Neural-network predictions for possibly hypothetical materials (not first-principles results)

IrSn₂ in contact with Si(001), with interfacial Ga by ML-r²SCAN -> interfacial energy γ 0.7 J/m2
ErH₂ in contact with Si(001) by ML-r²SCAN -> interfacial energy γ 0.5 J/m2
RuB₂ in contact with InP(001) by ML-r²SCAN -> interfacial energy γ 1.3 J/m2
YZn₃ in contact with GaAs(110) by ML-r²SCAN -> interfacial energy γ 0.1 J/m2
CuAl₂ in contact with H-terminated diamond(111) by ML-r²SCAN -> interfacial energy γ 0.3 J/m2
VAu₂ in contact with β-Ga₂O₃(100) by ML-r²SCAN -> interfacial energy γ 0.7 J/m2
Ta₅B₆ in contact with GaN(0001̄) by ML-r²SCAN -> interfacial energy γ 1.7 J/m2
ScGa on InAs(110) by ML-r²SCAN -> interfacial energy γ -0.6 J/m2
GdSi in contact with 4H-SiC(0001) by ML-r²SCAN -> interfacial energy γ 1.9 J/m2
HfB₂ in contact with AlGaN₂(101̄0) by ML-r²SCAN -> interfacial energy γ 1.6 J/m2
TiOs on InGaP2(001) by ML-r²SCAN -> interfacial energy γ 0.7 J/m2
LaOs₂ in contact with Ga₂AsP(110) by ML-r²SCAN -> interfacial energy γ -1.1 J/m2
Mo in contact with Cd₂SeTe(001) by ML-r²SCAN -> interfacial energy γ 1.3 J/m2
PdTe2 on AlN(10-10) by ML-r²SCAN -> interfacial energy γ 2.0 J/m2
MgRh in contact with AlGaN₂(0001) by ML-r²SCAN -> interfacial energy γ 1.5 J/m2
Zr₂Pd in contact with 4H-SiC(0001̄) by ML-r²SCAN -> interfacial energy γ 1.0 J/m2
Rh₃Se₈ in contact with β-Ga₂O₃(100) by ML-r²SCAN -> interfacial energy γ 1.5 J/m2
ZrPd₃ in contact with Cd₂SeTe(001) by ML-r²SCAN -> interfacial energy γ 0.9 J/m2
Ti3Pt on diamond(111) by ML-r²SCAN -> interfacial energy γ 2.5 J/m2
NbCrN in contact with AlN(101̄0) by ML-r²SCAN -> interfacial energy γ 1.2 J/m2
Ca₅Ag₃ in contact with 6H-SiC(0001) by ML-r²SCAN -> interfacial energy γ 1.4 J/m2
LuSi on BP(001) by ML-r²SCAN -> interfacial energy γ 0.8 J/m2
TiAl2 on CdSe(000-1) by ML-r²SCAN -> interfacial energy γ 0.5 J/m2
Cu2As on CdSe(0001) by ML-r²SCAN -> interfacial energy γ 0.3 J/m2
ErS in contact with Ge(110) by ML-r²SCAN -> interfacial energy γ 0.5 J/m2
MgAu in contact with BeTe(001) by ML-r²SCAN -> interfacial energy γ 0.3 J/m2
Pt₅Ga₃ in contact with CdSe(101̄0) by ML-r²SCAN -> interfacial energy γ 0.8 J/m2
CaAu₅ in contact with GaSb(110) by ML-r²SCAN -> interfacial energy γ 0.1 J/m2
SrVO₃ in contact with In₂AsP(110) by ML-r²SCAN -> interfacial energy γ 0.0 J/m2
NbRh in contact with GaN(101̄0) by ML-r²SCAN -> interfacial energy γ 1.1 J/m2
ScZn on InP(110) by ML-r²SCAN -> interfacial energy γ -1.0 J/m2
ScNi₂ in contact with AlGaSb₂(001) by ML-r²SCAN -> interfacial energy γ 0.4 J/m2